Predictions of a model fitted to DFT for materials that may not exist:

formula  symmetry  system  theory  remark  result
SrGaSiAu₂  Ima2, No. 46  (110)-oriented surface  ML-DFT (r2SCAN)  -  work function 3.4 eV
FeIn2Se4  I-4  -  ML-hybrid DFT (HSE06)  -  electronic permittivity 6.4
Ga₃Cs₂Sb  C2/c, No. 15  -  ML-DFT (r2SCAN)  -  energy of formation -0.3 eV per atom
monolayer PdS2 on TiSe2  -  -  ML-r2SCAN+rVV10  -  unrelaxed work of separation 0.3 J/m²
ThPF  R-3m, No. 166  -  ML-r2SCAN, quasi-harmonic to first order  -  mean linear thermal expansion at 300 K by r2SCAN 10 10⁻⁶/K
amorphous Co68Al32  -  -  ML-DFT (r2SCAN)  a learned potential made the glass  density 6.9 g/cm³
lithium orthosilicate  Cmcm, No. 63  Oᵢ  ML-hybrid DFT (HSE06)  further charges may be stable  transition level above valence band (+1/0) 0.9 eV
Sc2V2O7  P-62m  -  ML-HSEsol  -  energy of formation -3.1 eV per atom
CdZrS2I2  P-3m1  -  ML-r2SCAN+D4  -  bulk modulus 24 GPa
magnesium arsenate  P2₁/c, No. 14  (001)-oriented surface  ML-DFT (r2SCAN)  -  surface energy 0.9 J/m²
Ca₃VN₃(001)/YF₃(010) heterojunction  -  -  ML-r2SCAN+rVV10 with HSE06 band edges  -  valence offset (film less substrate) 6.3 eV
Sn(101)/single-layer phosphorene junction  -  -  ML-r2SCAN+rVV10 with HSE06 band edges  this method failed a lab check  electron barrier 0.5 eV